These calculated values have been blurred a little, so none is exact

Calculations on Ga substituting for Si and a vacancy on the Si sublattice on neighbouring sites in 4H-SiC with approximate HSE06 (remark: Ga_Si–v_Si(-1) can rearrange into a lower defect; Ga_Si–v_Si can rearrange into a lower defect) yield a thermodynamic -1/-2 level above the valence band of 1.51 eV.
Calculations on Si on Hf's site next to Ta on Hf's site in polar orthorhombic HfO2 with approximate HSE06 (remark: the host may rearrange around Si_Hf–Ta_Hf(+3)) yield a transition level above valence band (+3/+2) of 0.29 eV.
Calculations on Zn on the Al sublattice next to C substituting for O in α-Al2O3 with approximate HSE06 yield a +2/+1 level, VBM-referenced of 2.7 eV.
With approximate HSE06, we obtain for Be on Al's site next to Ge on Al's site in wurtzite AlN [P63mc] a ε(+1/0) above the valence band maximum of 0.34 eV.
Calculations on Mg on C's site next to a vacancy of C in diamond (C) with approximate HSE06 yield a +1/0 charge-state transition energy above the VBM of 0.7 eV.
With approximate HSE06, we obtain for the N_O-Si_Ge complex in rutile GeO2 [P42/mnm] (remark: N_O–Si_Ge(+4) has rearranged away from the named sites) a transition level above valence band (+4/0) of 0.77 eV.
With approximate HSE06, we obtain for the selenium vacancy next to an extra, interstitial hydrogen atom in sphalerite ZnSe (remark: at or just beyond a band edge in HSE06) a +3/+1 level relative to the VBM of 0.18 eV.
With approximate HSE06, we obtain for a complex of C on the B site and C in place of one B atom in BN [F-43m] a +1/0 thermodynamic level (from VBM) of 4.34 eV.